Estimated by a model fitted to DFT

Pnma PtGe(011) with a Fm-3m Au(110) overlayer; surrogate r²SCAN+rVV10; work of interfacial separation: 2.02 J/m2
P-3m1 Co2AlSi2(01-11) on P63/mmc Er(0001); surrogate r²SCAN+rVV10; work of interfacial separation: 3.41 J/m2
Sc(0001)/TaSi2(0001) stack; surrogate r²SCAN+rVV10 (remark: this method has passed no lab check, and failed one on pairs that react); work of separation (WoS): 3.98 J/m2
Ibam SiS2(010) with a P-31m PbSb2O6(10-12) overlayer; surrogate r²SCAN+rVV10; work of interfacial separation: 0.32 J/m2